{"compound": "F-43m ZnS(100) on F-43m SiC(100), fit 2", "method": "ML-r2SCAN+rVV10 with HSE06 band edges", "valence offset (film less substrate) [eV]": -0.22}
{"compound": "Al2(CN2)3", "space_group": "#167", "method": "ML-r2SCAN", "shear modulus [GPa]": 59}